Crystal, Theory, Remark, Interface separation energy [J m⁻²]
Mg(0001)/KMnF3(100) interface, ML-r2SCAN+rVV10, this method failed a lab check, 0.7
LaCd(111)/hexagonal MoTe2(0001) interface, ML-r2SCAN+rVV10, this method failed a lab check, 1.0
Na2S(110)/BiFeO3(11-20) interface, ML-r2SCAN+rVV10, this method failed a lab check, 1.2
Fd-3m Ca2Ta2O7(100) on I41/amd Mo2N(101), ML-r2SCAN+rVV10, this method failed a lab check, 2.4
TiPtGe(110)/Pd3Te2(010) interface, ML-r2SCAN+rVV10, this method failed a lab check, 2.6
Mo3Si(111)/PbTe(100) interface, ML-r2SCAN+rVV10, this method failed a lab check, 2.3
RhSi(100)/Mg4Ta2O9(0001) interface, ML-r2SCAN+rVV10, this method failed a lab check, 0.9
"cubic CdSe(111)A/AuSn(10-10) interface, coincidence cell 2", ML-r2SCAN+rVV10, this method failed a lab check, 0.9